| Compound | Space group | Case | Functional | Remark | Result |
|---|---|---|---|---|---|
| AuCaPd2 | P4/mmm | - | ML-DFT (r2SCAN) | - | mean linear thermal expansion at 300 K 16.4 ppm/K |
| Cu2O4TeZn | Pmn21 | - | ML-DFT (r2SCAN) | - | mean lattice thermal conductivity with one isotope of each element at 300 K by the Boltzmann equation in r2SCAN 2.87 W/(m K) |
| Al3Hf2La6O28V7 | P-1 | - | ML-hybrid DFT (HSE06) | - | electronic permittivity 4.78 |
| AgCsP2S6 | C2/m | - | ML-r2SCAN+rVV10 | - | shear modulus 7.3 GPa |
| K2O6Sr2Te | C2/m | - | ML-DFT (r2SCAN) | - | mean electron mass 0.53 electron masses |
| Sr2AlV11O22 | Amm2 | - | ML-r2SCAN+U | - | mean electron mass 10.0 electron masses |
| I4/mmm In(101) on P-4m2 Si3Ge(112) [diamond structure (110)] | - | - | ML-r2SCAN+rVV10 with HSE06 band edges | this method failed a lab check | electron barrier 0.54 eV |
| Sb4Se8Si | P63cm | - | ML-DFT (r2SCAN) | without LO-TO splitting | top optical phonon 397 cm⁻¹ |
| orthorhombic tantalum monoboride (010)/cubic zinc thioaluminate (110) contact | - | - | ML-r2SCAN+rVV10 with HSE06 band edges | this method failed a lab check | electron barrier 1.05 eV |
| Au3Pd2 | P-3m1 | neutral Au vacancy (V(Au)), Au-rich growth conditions | ML-DFT (r2SCAN) | - | defect formation energy 0.89 eV |
| cubic rubidium sulfide (111)/hexagonal molybdenum disulfide (0001) interface | - | - | ML-r2SCAN+rVV10 | this method failed a lab check | work of separation 0.26 J/m² |
| hexagonal molybdenum mononitride (10-10)/cubic lead selenide (100) contact | - | - | ML-r2SCAN+rVV10 with HSE06 band edges | this method failed a lab check | electron barrier -0.35 eV |
| Fe3IrY | P212121 | - | ML-DFT (r2SCAN) | - | bulk modulus 140 GPa |
| BaCr3MgNi2O12 | Pmc21 | - | ML-r2SCAN+U and HSE06 | - | electronic permittivity 4.13 |
| Ba3AgBi4S3O9 | R-3m | - | ML-DFT (r2SCAN) | - | shear modulus 25.7 GPa |
| Ca2Mg2Mo2O14Sr | P3 | - | ML-DFT (r2SCAN) | - | energy of formation -2.43 eV per atom |